crystal  space group  method  remark  result
amorphous Te40Sn35W25 oxide  -  ML-r²SCAN  a learned potential made the glass  static dielectric constant ε0 16.0
Al6 Ba6 Ca1 Hf1 O18  R-3  ML-r²SCAN  -  ε_inf 3.25